rhombohedral SiC₂ (space group R3̄m), (0001) slab
functional: ML-r2SCAN meta-GGA
ionization potential: 5.29 eV

cubic SrHfN₂ (space group Fd3̄m)
functional: ML-r2SCAN meta-GGA
heat of formation: -1.55 eV per atom

orthorhombic LaAlO₃ (space group Pnma), (120) slab
functional: ML-r2SCAN meta-GGA
ionization potential: 6.40 eV

La2FeCuC (space group P4/mmm)
functional: ML-r2SCAN meta-GGA
Drude plasma frequency calculated with r2SCAN: 2.87 eV

BaS(100) deposited on AlF₃(0001), coincidence cell 3
functional: ML-r²SCAN+rVV10 with HSE06 band edges
VBM of BaS relative to AlF₃: 6.64 eV

KTaO₃–LaScO₃ heterointerface, (001) orientation, at the in-plane lattice constant of PrScO₃
functional: an ML model of a dielectric-dependent hybrid + SOC
remark: this method failed a lab check
CBM of LaScO₃ relative to KTaO₃: 2.51 eV

amorphous B45Al26Hf19Si10 oxynitride with 11% N
functional: ML-r²SCAN+rVV10
remark: a learned potential made the glass
elastic modulus (E): 93 GPa

orthorhombic Cu₃Zn (space group Pmmn), Cu_Zn + Zn_Cu antisite pair, charge: 0
functional: ML-r2SCAN meta-GGA
antisite pair formation energy (nearby sites): 0.14 eV